At the ML-r2SCAN+rVV10 level, the cubic CuCl(100)/cubic GaP(110) interface, fit 2 (remark: this method failed a lab check) shows a work of separation of 0.86 J/m².

At the ML-r2SCAN+rVV10 with HSE06 band edges level, hexagonal InN(101̄0)/cubic PbSe(100) shows a valence offset (film less substrate) of -1.21 eV.